Throughout this document, values are a machine-learned model's estimates of what the named functional would produce, not calculations or measurements. Some random noise has been added.

The estimated r²SCAN number for the work of separation (relaxed separated slabs minus the joined interface, per unit area, with the impurity on its preferred side) of the Pd(001)/rutile-type RuO<sub>2</sub>(100) interface with fluorine at an areal density of 10.8 nm^-2 (remark: not checked against measurements) is 1.4 J m-2.
We report the estimated r²SCAN interfacial dopant segregation energy for magnesium at a site normally held by Si at the interface that Si(001) forms with NbPtSi (relaxed from COD 1522281) (remark: an idealized interface) as about -2.9 eV.
Here the interfacial segregation energy for one titanium atom in an interstitial position placed at the Ta<sub>2</sub>Co-on-Si(001) interface (remark: an idealized interface) is given by estimated r²SCAN as -1.9 eV.
For the N_i–Ta_Si pair in diamond cubic Si (No. 227), the pair binding energy (neutral defects, positive = bound) expected from estimated HSE is 2.9 eV.
Estimated binding energy (positive = bound) for neutral pair from neutral constituents for a vacancy–chromium defect pair (V_In–Cr_Ga) in InGaZnO₄ (P2/m, an ordered alloy) (estimated HSE): 2.4 eV.
Estimated HSE predicts the binding energy (drop in energy from two distant neutral defects to one neutral pair) for an extra hydrogen atom on the monolayer next to an extra ruthenium atom on the monolayer in 1L-WSe<sub>2</sub> to be about 1.34 eV.
